Estimated by a model fitted to DFT

{"formula": "4H-silicon carbide", "case": "vacancy–chlorine complex (V_Si–Cl_Si)", "xc": "ML-predicted HSE", "pairing energy (neutral defects, > 0 is attractive) [eV]": 3.28}
{"formula": "monoclinic HfO2", "sg": "P21/c", "case": "Sr on Hf's site next to interstitial Fe", "xc": "estimated HSE", "remark": "shallow levels aren't counted", "transition level ε(0/+) measured down from the CBM [eV]": 3.29}